# Properties predicted by machine learning for possibly hypothetical materials

| formula | space group | functional | widest phonon gap [cm-1] |
|---|---|---|---|
| InSc3O6 | P-1 | ML-DFT (r2SCAN) | 0 |
| Te2ZnO6 | P-31m | ML-DFT (r2SCAN) | 17 |
| SrTiO3 | I4/m | ML-DFT (r2SCAN) | 46 |
| As2Cr4S9 | P21/m | ML-r2SCAN+rVV10 | 13 |
| Sr$_5$PbTe$_6$ | #12 | ML-r2SCAN+rVV10 | 0 |
| HfPdSi | P63/mmc | ML-DFT (r2SCAN) | 100 |
| LaAl | #63 | ML-DFT (r2SCAN) | 35 |
| SeO | P1 | ML-r2SCAN+rVV10 | 148 |
| W$_3$Ag | #86 | ML-DFT (r2SCAN) | 3 |
| Ra3Ga3NbC2O14 | P321 | ML-DFT (r2SCAN) | 245 |
| CsClF | #139 | ML-r2SCAN+rVV10 | 67 |
| Sr$_4$Zr$_3$SnO$_{12}$ | #2 | ML-DFT (r2SCAN) | 99 |
| NdTmBi | #216 | ML-r2SCAN+rVV10 | 4 |
| Ba$_2$ZnAsP | #11 | ML-r2SCAN+rVV10 | 48 |
| KLaTe$_2$ | #140 | ML-r2SCAN+rVV10 | 0 |
| HgIn$_4$As$_4$Se | #160 | ML-r2SCAN+rVV10 | 11 |
| LaKOTe | #129 | ML-DFT (r2SCAN) | 51 |
| NaBi3S5 | C2/m | ML-r2SCAN+rVV10 | 0 |
| Ba3YBi2O9 | P63/mmc | ML-DFT (r2SCAN) | 45 |
| Cd$_2$Zr$_3$S$_8$ | #12 | ML-r2SCAN+rVV10 | 0 |
| Ba$_9$ZnNi$_2$MoO$_{16}$ | #102 | ML-r2SCAN+U | 27 |
| CaSb2O6 | P-31m | ML-DFT (r2SCAN) | 53 |
| Sc2SnS4 | C2/m | ML-r2SCAN+rVV10 | 0 |
| Ti$_2$Mn$_3$Co$_2$Po$_2$O$_{17}$ | #2 | ML-r2SCAN+U | 3 |